Surrogate-model predictions

Within ML-estimated r2SCAN+rVV10, Ga(010) on MoSi2(001) (molybdenum disilicide structure) (remark: this method has passed no lab check, and failed one on pairs that react) is found to have a work of interfacial separation per unit area of 2.15 J m-2.
a film of cubic NaBr(100) on orthorhombic BaTiO3(010) was studied in ML-estimated r2SCAN+rVV10, where its interface separation energy equals 0.43 J m-2.